# Estimates from a network trained on simulations for real and hypothetical materials

ML-r²SCAN gives an amorphous SiO2–HfO2 dielectric stack incorporating a layer of V–Sr–O with cation fractions of 50% V and 50% Sr (remark: a learned potential made the glass; this method failed a lab check; the HfO2 is largely crystalline) a Vth shift of -0.637 V.

ML-HSE06 with spin–orbit coupling gives the In0.9375Ga0.0625As/In0.5625Al0.4375As heterojunction on a (110) AlP0.5Sb0.5 substrate (remark: this method failed a lab check) an electron barrier from In0.9375Ga0.0625As into In0.5625Al0.4375As of 0.57 eV.

ML-HSE06 on a learned potential's paths predicts that migration of the Si interstitial in KSi3As3 (space group Pbam) (ion charge: 3, path: the easiest) has a diffusion energy barrier of 0.61 eV.

ML-r²SCAN gives Y5Al3(001) surface (space group C2/m) a surface energy σ of 1.11 J/m^2.

ML-r²SCAN with HSE06 band edges predicts that the V_O defect in SrCaO2 (space group Pnma) (remark: further charges may be stable) has a (0/+1) thermodynamic transition level above the valence band edge of 3.77 eV.

ML-r²SCAN+rVV10 gives (SnO2)0.561(SiO2)0.254(ZnO)0.127(Ga2O3)0.058 glass (remark: a learned potential made the glass) an E_form of -2.03 eV atom⁻¹.

ML-r²SCAN gives Y2Ni2Cu(001) surface (space group Immm) a work function of 2.54 eV.

ML-r²SCAN+rVV10 gives the C (0001) [P63/mmc]/LaPO4 (100) [I41/amd] interface (remark: this method failed a lab check) a work of separation per unit area of 0.31 J/m^2.

ML-HSE predicts that CsAgPtF6 (space group P2) has a predicted electronic band gap of 3.95 eV.

ML-r²SCAN gives the (100) surface of Cu2MnO4 (space group Fdd2) (from the bulk band edges) a VBM depth below vacuum of 5.87 eV.

ML-r²SCAN gives the TlW–a-HfSiO4 interface (remark: a learned potential made the glass; this method failed a lab check) an EWF of 4.12 eV.

ML-r²SCAN with HSE06 band edges gives a RhAs/Si (100) Schottky contact, with segregated Zn (remark: this method failed a lab check) an electron barrier height of 0.61 eV.

ML-HSE predicts that Sn3GeS8 (space group P-3m1) has a predicted electronic band gap of 1.86 eV.

ML-HSE predicts that In(ONa)3 (space group P63/m) has an ε_inf of 2.89.

ML-r²SCAN+rVV10 gives Rb9La2Ce3Nd4Se18 (space group C2/c) (at 300 K) a κL (isotopically pure) of 1.61 W/m·K.

ML-r²SCAN+rVV10 predicts that Ba6La3Ge4Te17 (space group P63/m) has a plasma frequency ωp of 1.30 eV.

ML-r²SCAN+rVV10 predicts that Si0.94Na0.06O1.461N0.299 glass (remark: a learned potential made the glass) has a modulus of elasticity of 89 GPa.

ML-r²SCAN+rVV10 predicts that the Cr2AlC (0001) [P63/mmc]/WS2 (0001) [P63/mmc] interface (remark: this method failed a lab check) has a work of separation per unit area of 1.88 J/m^2.

ML-HSE predicts that amorphous Si18Ge13Sb10S49Se10 (remark: a learned potential made the glass) has a predicted band gap (tail states excluded) of 2.64 eV.

ML-r²SCAN gives LaMg2Cr3Si3Pd14 (space group Cm) an enthalpy of formation of -0.54 eV atom⁻¹.

ML-r²SCAN predicts that an amorphous SiO2–HfO2 dielectric stack incorporating a layer of Ce–Ta–O with cation fractions of 75% Ce and 25% Ta (remark: a learned potential made the glass; this method failed a lab check; the HfO2 is largely crystalline) has a Vth shift of -0.473 V.

ML-HSE gives Ba4TiTeBr2 (space group P2/m) a predicted electronic band gap of 0.00 eV.

ML-r²SCAN gives Sc2NCl (space group R-3m) a bulk modulus B of 105 GPa.

an ML model of a dielectric-dependent hybrid with spin–orbit coupling gives the KNbO3/PbHf0.5Ti0.5O3 heterojunction on a (001) LaScO3 substrate (remark: this method failed a lab check) an electron barrier from KNbO3 into PbHf0.5Ti0.5O3 of 1.09 eV.

ML-r²SCAN+rVV10 gives Ba4PtO (space group Cmcm) a predicted electronic band gap of 0.00 eV.

ML-HSE predicts that the Ca_Ba defect in Ba2Ca3Bi4 (space group P21/c) (remark: further charges may be stable) has a (0/+1) thermodynamic transition level above the valence band edge of 0.01 eV.

ML-r²SCAN gives CaIr2P2(101) surface (space group I4/mmm) a work function of 4.45 eV.

an ML model of the study of adsorption in HSE06+D4 (starting from r²SCAN's structures) predicts that the (100) surface of Mg2NbN3 (space group Ama2) has an O adsorption energy (HSE06+D4) of 1.45 eV.

ML-r²SCAN+rVV10 gives Pb2SF2 (space group P-3m1) an effective mass of holes of 0.91 m₀.

ML-r²SCAN+rVV10 predicts that Cd5SeS4 (space group I-4m2) has an electron effective mass of 0.151 m₀.

ML-r²SCAN with HSE06 band edges gives a ZrGe2/ZnSe (001) Schottky contact (remark: this method failed a lab check) an electron barrier height of 0.92 eV.

ML-r²SCAN+rVV10 gives Sr2AlInS5(011) surface (space group Pnma) a VBM depth below vacuum of 5.31 eV.